Surrogate-model predictions

Calculations on the F_O–Li_Hf complex in polar orthorhombic HfO₂ (Pca2₁, No. 29) with estimated hybrid DFT (HSE06) (remark: shallow levels aren't counted) yield a transition level above valence band (+1/0) of 0.96 eV.
Calculations on the Bi_Si–Se_C complex in zinc-blende SiC with surrogate hybrid DFT (HSE06) yield a binding energy (positive if they attract) (between neutral defects) of -0.64 eV.
With surrogate hybrid DFT (HSE06), we obtain for the Feᵢ–Mnᵢ complex in diamond cubic Si a binding energy (positive if they attract) (Fermi level at mid-gap) of 0.46 eV.
With surrogate hybrid DFT (HSE06), we obtain for the Mn_Al–Niᵢ complex in 2H-AlN a binding energy (positive if they attract) (Fermi level at the conduction band's bottom) of 0.5 eV.
Calculations on B on Zr's site next to In on Zr's site in monoclinic ZrO2 (P21/c) with ML-predicted hybrid DFT (HSE06) yield a binding energy (positive if they attract) (B_Zr(+2) + In_Zr(0) → B_Zr–In_Zr(+2)) of 1.07 eV.
Calculations on interstitial Cu next to interstitial N in α-quartz SiO2 (P3221) with estimated hybrid DFT (HSE06) yield a binding energy (positive if they attract) (Cu_i(+1) + N_i(0) → Cu_i–N_i(+1)) of 1.2 eV.
With ML-estimated hybrid DFT (HSE06), we obtain for the Zr_Ga–Cuᵢ complex in wurtzite GaN a binding energy (positive if they attract) (Fermi level at the valence band's top) of -0.81 eV.
Calculations on Wᵢ diffusion in zinc-blende GaAs (F-43m, No. 216) (doubly positive) with surrogate DFT (r2SCAN) yield a migration barrier of 1.32 eV.